Caption: SmGePt2 unit cell. ML-estimated Debye temperature: 200 K.
A: FeAg2 has an ML-estimated Debye temperature of 260 K.
AgH (silver hydride) | ML-estimated Debye θ | 191 K
Al16Hf6Mn7's room-temperature ML-estimated Debye temperature θ_D is 416 K.